Surrogate-model predictions

formula; space group; system; functional; remark; result
baddeleyite-type HfO2; -; first-neighbour pair formed by W occupying one Hf site and Ti at a site normally held by Hf; ML-predicted HSE06; shallow levels aren't counted; distance of the -2/-3 level below the conduction band 0.14 eV
c-Si; -; complex of interstitial Cr and a Fe interstitial; ML-HSE06; shallow levels aren't counted; charge transition level (+1/0) below the conduction band minimum 0.11 eV
wurtzite AlN; P63mc; nearest-neighbour pair of a single As atom replacing N and Sb at a site normally held by Al; ML-predicted HSE06; shallow levels aren't counted; energy of the -1/-2 transition below the conduction band bottom 0.25 eV